| Crystal | Space group | Theory | Transverse sound velocity [km s⁻¹] |
|---|---|---|---|
| F2 Sb1 V1 | C2/m, no. 12 | ML-r2SCAN+U+rVV10 | 1.5 |
| Ga1 Pt4 Sn3 Y2 | P4̄m2, no. 115 | ML-r2SCAN | 1.3 |
| C4 Cr6 Sn1 | C2/c, no. 15 | ML-r2SCAN | 3.7 |
| As1 Au2 Rh1 | P6₃/mmc, no. 194 | ML-r2SCAN | 1.3 |
| Hf1 P2 Tb2 | P4/mbm, no. 127 | ML-r2SCAN | 2.8 |
| Al21 Co25 La2 Sc1 Sn1 | Pm, no. 6 | ML-r2SCAN | 3.7 |
| LiIn12Au3 | Pmmm | ML-r2SCAN | 1.2 |
| Al1 Hf1 Rh1 | Imma, no. 74 | ML-r2SCAN | 2.9 |